A fitted model's guesses for possibly hypothetical materials:

Calculations on a La2Sn5/c-BN(110) Schottky junction with ML-r²SCAN with HSE06 band edges (remark: this method failed a lab check) yield an n-type SBH of 2.16 eV.

With ML-HSE06 + spin-orbit coupling, we obtain for Si0.53125Ge0.46875/Si0.46875Ge0.53125 (substrate: Sn(001)) (remark: this method failed a lab check) a ΔEc (Si0.46875Ge0.53125 relative to Si0.53125Ge0.46875) of 0.06 eV.

Calculations on amorphous 62.1ZnO·24.2In2O3·13.7WO3 with ML-DFT (r2SCAN) (remark: a learned potential made the glass) yield a total dielectric constant (electronic + ionic) of 16.2.

Calculations on amorphous Mo79B13Al8 with ML-DFT (r2SCAN) (remark: a learned potential made the glass; the modulus is about 15% above a fully relaxed glass's) yield an elastic modulus of 190 GPa.

Calculations on K3BaSmF9 (P21, No. 4) with ML-hybrid DFT (HSE06) (remark: 4f levels left out) yield a predicted VBM–CBM gap of 1.87 eV.

With ML-r²SCAN+U, we obtain for a Mn2Fe4O9(11-1) slab (C2/c, No. 15) an ionization potential of 5.73 eV.

With ML-HSE06 + spin-orbit coupling, we obtain for Si/Al0.1875Ga0.8125As0.75P0.25 (substrate: Si0.75Ge0.25(110)) (remark: this method failed a lab check) a ΔEv (Si relative to Al0.1875Ga0.8125As0.75P0.25) of -0.18 eV.

With ML-r²SCAN+rVV10, we obtain for orthorhombic CaTiO3(100)/cubic Cu(100), coincidence cell 3 (remark: this method failed a lab check) a W_sep of 1.22 J m⁻².

With ML-hybrid DFT (HSE06), we obtain for Ca6MoO8 (I4/mmm) an ion-clamped dielectric constant of 3.54.

Calculations on an ordered Hg0.5Cd0.5Te0.5S0.5(010) slab (Cc, No. 9) with ML-DFT (r2SCAN) yield an ionization potential of 5.62 eV.

Calculations on LaScTaInO7 (Cm, No. 8) with ML-hybrid DFT (HSE06) yield an ion-clamped dielectric constant of 4.23.

Calculations on cubic Nb3Te(110)/cubic HfO2(111) with ML-r²SCAN+rVV10 (remark: this method failed a lab check) yield a W_sep of 2.15 J m⁻².